# Surrogate-model predictions for materials that may not exist

* ScCu/silicon(111) stack: ML-r2SCAN with HSE06 band edges (remark: this method failed a lab check) Schottky barrier to the conduction band 0.15 eV
* Ag on β-Ga2O3(001): ML-r2SCAN with HSE06 band edges (remark: this method failed a lab check) Schottky barrier to the conduction band 1.27 eV
* Cr3Ga/gallium nitride (10-10) stack: ML-r2SCAN with HSE06 band edges (remark: this method failed a lab check) Schottky barrier to the conduction band 0.96 eV
* Cr3Ge/AlGaSb2(001) stack: ML-r2SCAN with HSE06 band edges (remark: this method failed a lab check) Schottky barrier to the conduction band 0.55 eV
* NbS on Ge(110): ML-r2SCAN with HSE06 band edges (remark: this method failed a lab check) Schottky barrier to the conduction band 0.49 eV
* VCoSi/zinc oxide (10-10) stack: ML-r2SCAN with HSE06 band edges (remark: this method failed a lab check) Schottky barrier to the conduction band -0.08 eV
* PdBi2 on β-Ga2O3(001): ML-r2SCAN with HSE06 band edges (remark: this method failed a lab check) Schottky barrier to the conduction band 0.78 eV
* LaRu2/gallium antimonide (110) stack: ML-r2SCAN with HSE06 band edges (remark: this method failed a lab check) Schottky barrier to the conduction band 0.30 eV
* PdSb on Si(111): ML-r2SCAN with HSE06 band edges (remark: this method failed a lab check) Schottky barrier to the conduction band 0.62 eV
* Pd3B/Cd2SeTe(110) stack: ML-r2SCAN with HSE06 band edges (remark: this method failed a lab check) Schottky barrier to the conduction band 0.01 eV
* ScNi/AlGaN2(000-1) stack: ML-r2SCAN with HSE06 band edges (remark: this method failed a lab check) Schottky barrier to the conduction band 1.13 eV
* MgPd on O-terminated diamond(001): ML-r2SCAN with HSE06 band edges (remark: this method failed a lab check) Schottky barrier to the conduction band 3.91 eV
* HfNi2Ga/CdZnTe2(110) stack: ML-r2SCAN with HSE06 band edges (remark: this method failed a lab check) Schottky barrier to the conduction band 0.43 eV
* ReB2 on CdSe(0001): ML-r2SCAN with HSE06 band edges (remark: this method failed a lab check) Schottky barrier to the conduction band -0.53 eV
* Au2Ga on InGaAs2(001): ML-r2SCAN with HSE06 band edges (remark: this method failed a lab check) Schottky barrier to the conduction band 0.09 eV
* dicobalt silicide/silicon(111) stack, with segregated O: ML-r2SCAN with HSE06 band edges (remark: this method failed a lab check) Schottky barrier to the conduction band 0.55 eV
* copper monotelluride/gallium nitride (000-1) stack: ML-r2SCAN with HSE06 band edges (remark: this method failed a lab check) Schottky barrier to the conduction band 1.98 eV
* TiZn2/cadmium sulfide (0001) stack: ML-r2SCAN with HSE06 band edges (remark: this method failed a lab check) Schottky barrier to the conduction band -0.23 eV
* MgCu2/zinc sulfide (001) stack: ML-r2SCAN with HSE06 band edges (remark: this method failed a lab check) Schottky barrier to the conduction band 1.04 eV
* lutetium monosilicide/cadmium selenide (0001) stack: ML-r2SCAN with HSE06 band edges (remark: this method failed a lab check) Schottky barrier to the conduction band -0.55 eV
* YGa6/O-terminated diamond(110) stack: ML-r2SCAN with HSE06 band edges (remark: this method failed a lab check) Schottky barrier to the conduction band 3.88 eV
* NbRh/3C-SiC(110) stack: ML-r2SCAN with HSE06 band edges (remark: this method failed a lab check) Schottky barrier to the conduction band 0.63 eV
* vanadium diboride/boron phosphide (110) stack: ML-r2SCAN with HSE06 band edges (remark: this method failed a lab check) Schottky barrier to the conduction band 1.27 eV
* vanadium aluminum carbide/germanium(001) stack: ML-r2SCAN with HSE06 band edges (remark: this method failed a lab check) Schottky barrier to the conduction band 0.52 eV
* Ta2AlC on 3C-SiC(110): ML-r2SCAN with HSE06 band edges (remark: this method failed a lab check) Schottky barrier to the conduction band 0.36 eV
* ScPt/SiGe(110) stack: ML-r2SCAN with HSE06 band edges (remark: this method failed a lab check) Schottky barrier to the conduction band 0.57 eV
* ErZn12/indium phosphide (001) stack: ML-r2SCAN with HSE06 band edges (remark: this method failed a lab check; 4f levels left out) Schottky barrier to the conduction band 0.22 eV
* ScNi/InAlAs2(001) stack: ML-r2SCAN with HSE06 band edges (remark: this method failed a lab check) Schottky barrier to the conduction band 0.25 eV
* MgB2 on CdS(0001): ML-r2SCAN with HSE06 band edges (remark: this method failed a lab check) Schottky barrier to the conduction band -0.21 eV
* CaAu5/AlGaAs2(001) stack: ML-r2SCAN with HSE06 band edges (remark: this method failed a lab check) Schottky barrier to the conduction band 0.85 eV
* VNi2Ga/6H-SiC(000-1) stack: ML-r2SCAN with HSE06 band edges (remark: this method failed a lab check) Schottky barrier to the conduction band 1.06 eV
* titanium monoboride/α-Ga2O3(11-20) stack: ML-r2SCAN with HSE06 band edges (remark: this method failed a lab check) Schottky barrier to the conduction band 0.16 eV